# Values estimated by a neural network for real and hypothetical materials

Q: What does ML-DFT-r2SCAN give for CdHfSbF6 (#40)?
A: The single-crystal elastic constant C44 is 11.6 GPa.

Q: What does ML-DFT-r2SCAN give for Ni3GaC2 (P63/mmc)?
A: The single-crystal elastic constant C44 is 62.8 GPa.

Q: What does ML-r2SCAN+rVV10 give for TaZn2 (#194)?
A: The single-crystal elastic constant C44 is 100.7 GPa.

Q: What does ML-DFT-r2SCAN give for MnCuAl (Cmcm)?
A: The single-crystal elastic constant C44 is 89.9 GPa.

Q: What does ML-r2SCAN+rVV10 give for YAgThTe4 (#157)?
A: The single-crystal elastic constant C44 is 10.3 GPa.

Q: What does ML-DFT-r2SCAN give for La5Co2Cu (#140)?
A: The single-crystal elastic constant C44 is 8.1 GPa.

Q: What does ML-DFT-r2SCAN give for FeRhB2 (#11)?
A: The single-crystal elastic constant C44 is 131.3 GPa.

Task: estimate the ML-DFT-r2SCAN result for ZrTi2Co9 (#166).
Answer: single-crystal elastic constant C44 41.6 GPa

Q: What does ML-DFT-r2SCAN give for LaPO(SO4)2 (#19)?
A: The single-crystal elastic constant C44 is 25.7 GPa.

Q: What does ML-DFT-r2SCAN give for Y9AlCr4InC5 (#164)?
A: The single-crystal elastic constant C44 is 48.1 GPa.

Task: estimate the ML-r2SCAN+rVV10 result for YGaSSe (#156).
Answer: single-crystal elastic constant C44 14.0 GPa

Task: estimate the ML-r2SCAN+rVV10 result for Sr3CaMgAs3 (P6322).
Answer: single-crystal elastic constant C44 25.9 GPa

Task: estimate the ML-DFT-r2SCAN result for NaSr3Mg11Sn2Pt4 (P-1).
Answer: single-crystal elastic constant C44 24.8 GPa

Q: What does ML-DFT-r2SCAN give for Na6Ti2O7 (#14)?
A: The single-crystal elastic constant C44 is 30.6 GPa.

Task: estimate the ML-DFT-r2SCAN result for LaHfZn4 (#191).
Answer: single-crystal elastic constant C44 48.8 GPa

Q: What does ML-DFT-r2SCAN give for Mo3Cr3C (#227)?
A: The single-crystal elastic constant C44 is 117.8 GPa.

Q: What does ML-DFT-r2SCAN give for Y5Cu2In (#140)?
A: The single-crystal elastic constant C44 is 27.5 GPa.

Task: estimate the ML-DFT-r2SCAN result for MgMnCu4Au2 (#8).
Answer: single-crystal elastic constant C44 56.2 GPa

Q: What does ML-DFT-r2SCAN give for Mn3RhSe6 (#146)?
A: The single-crystal elastic constant C44 is 30.6 GPa.

Task: estimate the ML-DFT-r2SCAN result for AuZnAl4 (#123).
Answer: single-crystal elastic constant C44 68.2 GPa

Task: estimate the ML-DFT-r2SCAN result for TlLuS2 (#166).
Answer: single-crystal elastic constant C44 31.7 GPa

Task: estimate the ML-r2SCAN+rVV10 result for La3As2S (P-3m1).
Answer: single-crystal elastic constant C44 64.7 GPa

Q: What does ML-DFT-r2SCAN give for BaPd6Zn4 (P-6m2)?
A: The single-crystal elastic constant C44 is 40.2 GPa.

Q: What does ML-DFT-r2SCAN give for Ca8Al12ZnGa3Cu16 (P-4m2)?
A: The single-crystal elastic constant C44 is 34.3 GPa.